Crystal & Space group & Case & Method & Remark & Result \\
\hline
Pr$_2$RhIr & Fm$\bar{3}$m & (111) slab & ML-DFT (r2SCAN) & - & surface formation energy 1.2 J/m² \\
Ca5Pt4Au & P4/mmm & (001) surface & ML-DFT (r2SCAN) & - & work function φ 4.1 eV \\
Pd in Ta at 450 K & - & - & ML-DFT (r2SCAN) & - & ΔG$_{seg}$ at grain boundaries -0.6 eV \\
Ba24PdHf5O36 & P-1 & (010) surface & ML-DFT (r2SCAN) & - & surface formation energy 0.6 J/m² \\
amorphous Fe85B4Co6P5 & - & - & ML-DFT (r2SCAN) & a learned potential made the glass; the modulus is about 15% above a fully relaxed glass's & Young's modulus 148 GPa \\
glassy Zn$_{0.41}$As$_{0.13}$Te$_{0.14}$Se$_{0.32}$ & - & - & ML-r²SCAN+rVV10 & a learned potential made the glass & mass density 5.0 g cm⁻³ \\
CH$_{14}$CoN$_{11}$O$_7$ & I4$_1$md & - & ML-r²SCAN+rVV10 & - & ΔE$_f$ -0.3 eV/atom \\
AlAs–In$_x$Al$_{1-x}$As (x = 0.4375) heterointerface, pseudomorphic on InAs(001) & - & - & ML-HSE06 + spin-orbit coupling & this method failed a lab check & conduction band discontinuity ΔE$_c$ (positive if higher in In$_{0.4375}$Al$_{0.5625}$As) -0.1 eV \\
Ba2ScTaSe6 & Fm-3m & - & ML-r²SCAN+rVV10 & - & estimated E$_g$ 0.1 eV \\
Fmmm Cs$_2$P$_3$ (001) grown on I$\bar{4}$2m Cu$_2$CdSiTe$_4$ (001) & - & - & ML-r²SCAN+rVV10 with HSE06 band edges & - & valence band discontinuity ΔE$_v$ (positive if higher in Cs$_2$P$_3$) 0.9 eV \\
glassy Al$_{0.11}$Se$_{0.43}$S$_{0.46}$ & - & - & ML-r²SCAN+rVV10 & a learned potential made the glass & mass density 3.1 g cm⁻³ \\
Zn$_{17}$Ga$_2$Ag$_6$Pb & P4/mmm & - & ML-DFT (r2SCAN) & - & shear modulus 21 GPa \\